Crystal & Method & Remark & Result \\
\hline
Immm Na2PtO2(010) on R-3m RbErO2(0001) & ML-r2SCAN+rVV10 with HSE06 band edges & 4f levels left out & ΔE$_{v}$ (Na$_{2}$PtO$_{2}$ relative to RbErO$_{2}$) -1.57 eV \\
Cs₂PtCl₆(110)/Ba₂Bi₂O₅(100) & ML-r2SCAN+rVV10 with HSE06 band edges & - & ΔE$_{v}$ (Cs$_{2}$PtCl$_{6}$ relative to Ba$_{2}$Bi$_{2}$O$_{5}$) -1.95 eV \\